All results below come from a machine-learned surrogate that estimates what the named method would give; none is a calculation or measurement. Some random noise has been added.

Our ML-estimated HSE06 hybrid DFT estimate of the pair binding energy (neutral pair from neutral constituents, energy released on pairing) for Ba on Cu's site next to La on Cu's site in Cu2O (Pn-3m) is about 0.4 eV.
Note on bismuth occupying one Si site at the interface of SiGe (110) with an overlayer of VNi2Ga (relaxed from COD 1522462) (remark: an idealized interface): segregation energy with ML-estimated r2SCAN meta-GGA is -0.51 eV.
For the Mn-Mg pair (Mn<sub>i</sub>–Mg<sub>Si</sub>) in zinc-blende SiGe (an ordered alloy), the binding energy for neutral defects (isolated defects minus complex) at the ML-estimated HSE06 hybrid DFT level of theory is about 1.81 eV.
Entry for a S dopant on an O site next to a Zr interstitial defect (S_O–Zr_i) in hafnon (HfSiO4): ML-estimated HSE06 hybrid DFT pair binding energy for neutral pair from neutral constituents (positive if bound) = 0.80 eV.
In the case of In (101) on ruthenium diboride-type RuB2 (210) with a sheet density of 2.6e14 hydrogen atoms per cm² trapped beneath the film (remark: not checked against measurements), the relaxed separation work (lower of the values for leaving the impurity on the film or on the substrate) from ML-estimated r2SCAN meta-GGA is 1.4 J/m².
Within the ML-estimated HSE06 hybrid DFT approximation, the complex binding energy (neutral defects, positive = bound) for Ba on In's site next to interstitial Cr in bixbyite In2O3 (Ia-3) takes the value about 3.90 eV.
Turning to one hydrogen atom in an interstitial position placed at the Ti5Ge3-on-Ge (001) interface (remark: an idealized interface), the ML-estimated r2SCAN meta-GGA dopant segregation energy amounts to -1.4 eV.
If ML-estimated HSE06 hybrid DFT is used for B on Ge's site next to interstitial Li in diamond-cubic Ge (Fd-3m), the resulting binding energy (> 0 is attractive) for neutral defects is 1.1 eV.
For Sc on Si's site next to interstitial Ag in zinc-blende SiGe (F-43m, an ordered alloy), the association energy (> 0 is attractive) for neutral defects expected from ML-estimated HSE06 hybrid DFT is 1.46 eV.
Turning to the Br_N-Ag_i complex in h-boron nitride (P6_3/mmc), the ML-estimated HSE06 hybrid DFT Eb for neutral defects (positive if bound) amounts to about 2.15 eV.
Turning to Ir (111) on ruthenium diboride-type RuB2 (110) with 9.1e14 nitrogen atoms per square centimetre where the two meet (remark: not checked against measurements), the ML-estimated r2SCAN meta-GGA relaxed work of separation (cost per unit area of detaching the film, with the impurity on the more favourable face) amounts to about 1.1 J/m².
The ML-estimated HSE06 hybrid DFT value of the binding energy (positive if bound) for neutral defects for Ga on Sn's site next to interstitial Cu in rutile SnO2 (P42/mnm) is about 2.9 eV.
